Estimates, from a fitted model

compound | ML-estimated band gap [eV]
GeP1.2As0.8Se6 | 1.89
MnSnN2 | 1.32
Na6ZnO4 | 3.40
Cd0.81Mg0.19Te | 1.83
K9Al5As7P | 1.46
W0.95Ir0.05O2 | 0.98
MoS0.1Se1.9 | 1.52
TbV4HO12 | 2.66
Zn0.3Mn2.7O4 | 2.26
In0.7Ga1.3HgSe4 | 1.81
Ba3InIO4 [I4/mcm] | 3.57
Li11Zn2As5 | 1.63
Li2NaMoF6 [Fm-3m] | 4.59
Sn0.93Al0.07O2 | 4.00
Li2ZnSnTe4 | 1.08
AgHgPSe4 | 1.73
AlCu2GeS4 | 2.37
LaMgAgP2 | 0.99
Pr3FeO6 | 2.68
Rb2ZnTe2 [Ibam] | 3.07
SnZr0.78Ti0.22Se3 | 0.86
KV2Cl3O13 | 2.83
BiOBr0.3I0.7 [P4/nmm] | 1.80
Mg2Ga3Sn2Sb4As3 | 0.72